{"formula": "non-crystalline Si0.51Ta0.44La0.05O2.195", "xc": "ML-r2SCAN", "remark": "a learned potential made the glass", "formation energy [eV/atom]": -2.97}
{"formula": "non-crystalline Al0.57Si0.43OxNy (N/(N+O) = 0.22)", "xc": "ML-r2SCAN", "remark": "a learned potential made the glass", "formation energy [eV/atom]": -2.55}
{"formula": "non-crystalline As46Se39Si15", "xc": "ML-r²SCAN+D3", "remark": "a learned potential made the glass", "formation energy [eV/atom]": -0.10}
{"formula": "non-crystalline As53Ge9S21Te17", "xc": "ML-r²SCAN+D3", "remark": "a learned potential made the glass", "formation energy [eV/atom]": 0.04}
{"formula": "non-crystalline La0.48Si0.31Ti0.15Sc0.06O1.73", "xc": "ML-r2SCAN", "remark": "a learned potential made the glass", "formation energy [eV/atom]": -3.43}
{"formula": "amorphous As19Ge24Sb19Te38", "xc": "ML-r²SCAN+D3", "remark": "a learned potential made the glass", "formation energy [eV/atom]": 0.06}
{"formula": "amorphous As42Sb11Se47", "xc": "ML-r²SCAN+D3", "remark": "a learned potential made the glass", "formation energy [eV/atom]": -0.02}
{"formula": "amorphous As35Se65", "xc": "ML-r²SCAN+D3", "remark": "a learned potential made the glass", "formation energy [eV/atom]": -0.01}
{"formula": "non-crystalline Ga18Sb22Se60", "xc": "ML-r²SCAN+D3", "remark": "a learned potential made the glass", "formation energy [eV/atom]": -0.38}
{"formula": "amorphous Ge32Si13Ga14S41", "xc": "ML-r²SCAN+D3", "remark": "a learned potential made the glass", "formation energy [eV/atom]": -0.27}
{"formula": "non-crystalline Si0.57La0.43O1.785", "xc": "ML-r2SCAN", "remark": "a learned potential made the glass", "formation energy [eV/atom]": -3.30}
{"formula": "non-crystalline Si0.58Al0.28La0.14OxNy (N/(N+O) = 0.19)", "xc": "ML-r2SCAN", "remark": "a learned potential made the glass", "formation energy [eV/atom]": -2.70}
{"formula": "non-crystalline Sr0.53Si0.27Mg0.2O1.27", "xc": "ML-r2SCAN", "remark": "a learned potential made the glass", "formation energy [eV/atom]": -3.11}
{"formula": "amorphous Al55As45 oxide", "xc": "ML-r2SCAN", "remark": "a learned potential made the glass", "formation energy [eV/atom]": -2.59}
{"formula": "non-crystalline As13Sb36Se51", "xc": "ML-r²SCAN+D3", "remark": "a learned potential made the glass", "formation energy [eV/atom]": -0.11}
{"formula": "non-crystalline S54Sb11Si35", "xc": "ML-r²SCAN+D3", "remark": "a learned potential made the glass", "formation energy [eV/atom]": -0.43}